Estimated by a model fitted to DFT

[ML-estimated r²SCAN+rVV10] B₁₃C₂(0001)/trigonal silica(101̄0) stack (remark: this method failed a lab check: work of separation): work of separation (WoS) = 3.92 J m⁻²
[ML-estimated r²SCAN+rVV10] scandium monosilicide (010)/manganese antimonide (101̄0) stack: work of separation (WoS) = 1.64 J m⁻²